Learned estimates of DFT results for materials that may not exist (not calculations):

When Mo(110)/MgGa$_2$O$_4$(001) is calculated with ML-r²SCAN+rVV10 (remark: this method failed a lab check), the ideal work of separation is 1.35 J m⁻². We ran ML-r²SCAN+rVV10 on SiO$_2$(100) (P4$_1$2$_1$2) deposited on Sr$_3$SiO$_5$(101) (P4/ncc) (remark: this method failed a lab check) and found that its ideal work of separation is 2.81 J m⁻². We ran ML-HSE on HfThMg$_2$Sb$_2$N$_2$ (space group Cm) and found that its optical permittivity ε$_{opt}$ is 11.7. We ran ML-HSE on ScBrO$_4$ (space group P$\bar{4}$3m) and found that its optical permittivity ε$_{opt}$ is 3.45. We ran ML-r²SCAN on an amorphous SiO$_2$/HfO$_2$ gate stack with 75% Pr–25% Th oxide dipole layer (remark: a learned potential made the glass; this method failed a lab check; the HfO2 is largely crystalline) and found that its V$_{th}$ shift is -0.543 V. When the (20$\bar{2}$3) surface plane of hafnium tantalum carbide (Hf$_2$TaC) (space group P$\bar{3}$m1) is calculated with ML-RPBE, the N adsorption energy (RPBE) is -2.97 eV. We ran ML-r²SCAN+rVV10 on the (0001) surface plane of hafnium niobium sulfide (HfNb$_2$S$_3$) (space group P$\bar{6}$2m) and found that its surface formation energy is 1.58 J m⁻². We ran ML-r²SCAN on ZrCu$_5$ intermetallic (space group P4/mmm) and found that its electrical resistivity at 300 K is 14.7 μΩ·cm. When the (100) surface plane of calcium yttrium sulfide (CaY$_6$S$_8$) (space group Fm$\bar{3}$m) is calculated with ML-r²SCAN, the work function φ is 2.37 eV. When Fe migration by the vacancy mechanism in SrFe2O3 (space group R-3m) (charge: 2, path: the easiest) is calculated with ML-r²SCAN on a learned potential's paths, the activation barrier for hopping is 1.16 eV. We ran ML-HSE on Li$_2$PbCu(NO$_2$)$_6$ (space group Fmmm) and found that its optical permittivity ε$_{opt}$ is 3.08. We ran ML-HSE on a germanium-for-phosphorus substitution (Ge$_{\mathrm{P}}$) in strontium tin phosphide (SrSn$_7$P$_{10}$) (space group P1) (remark: further charges may be stable) and found that its (+/0) thermodynamic transition level above the valence band edge is 0.29 eV. We ran ML-r²SCAN on Bi2O2(TeO3) (space group Aem2) (temperature: 300) and found that its average LTC at 300 K excluding isotope scattering, from r2SCAN Boltzmann transport calculations is 1.11 W/mK. When the (101) surface of Ni2CoGa (space group C2/m) is calculated with ML-r²SCAN, the surface formation energy is 1.90 J m⁻². We ran ML-r²SCAN on non-crystalline Se$_{80}$Ag$_{16}$Te$_4$ (remark: a learned potential made the glass) and found that its static relative permittivity is 17.7. We ran ML-r²SCAN+rVV10 on the (110) surface plane of rhenium germanide (ReGe$_2$) (space group I4/mmm) and found that its work function φ is 4.62 eV.